Surrogate-model predictions

| crystal | method | remark | work of separation [J/m²] |
|---|---|---|---|
| film of orthorhombic Hf3AlN(021) on tetragonal AgAlS2(101) | ML-r²SCAN+rVV10 | this method failed a lab check: work of separation | 2.41 |